Nb(110)/ML ZrS₃ by ML-r2SCAN+rVV10 with HSE06 band edges (remark: this method failed a lab check) -> n-SBH -0.04 eV
La₄Ga₃Sn₃Ge₂Pd₈ (#47) by ML-r2SCAN meta-GGA -> Drude plasma frequency 3.80 eV